# Output of a DFT surrogate for real and hypothetical materials (not calculations)

CoGeS (001) (P21) | ML-RPBE | E_ads(N) from RPBE 1.2 eV